Surrogate-model predictions

Crystal, Space group, System, Functional, Remark, Result
sapphire (Al2O3), -, Be in place of one Al atom next to an O atom at an interstitial site, surrogate HSE06, shallow levels aren't counted, 0/-1 ionization level above the VBM 2.12 eV
2H-MoS2, P63/mmc, substitutional Ba on the Mo sublattice paired with Mn on the Mo site, surrogate HSE06, shallow levels aren't counted, E(-1/-2) − E_VBM 1.33 eV
"hafnon, HfSiO4", -, Y_Hf-V_Si pair, ML-HSE06, shallow levels aren't counted, location of ε(-1/-2) above the valence band edge 2.55 eV
hexagonal BN, -, Nb on the B sublattice directly beside a single N atom replacing B, estimated HSE06, shallow levels aren't counted, transition level above valence band (-1/-2) 4.99 eV
diamond, -, "extra, interstitial C atom paired with a Cu interstitial", surrogate HSE06, shallow levels aren't counted, "+1/0 level, VBM-referenced 1.87 eV"
monoclinic HfO2, P21/c, B on the Hf sublattice and Ti at a site normally held by Hf side by side, ML-predicted HSE06, shallow levels aren't counted, E(+2/+1) − E_VBM 0.3 eV
alpha-GaN, -, In_Ga-Re_Ga pair, estimated HSE06, shallow levels aren't counted, transition level above valence band (+1/0) 2.54 eV
InGaZnO4, P2/m, "nearest-neighbour configuration of the Fe-on-In substitution and the Hf-on-Ga substitution, an ordered alloy", estimated HSE06, shallow levels aren't counted, (+1/0) level measured from the valence band maximum 2.19 eV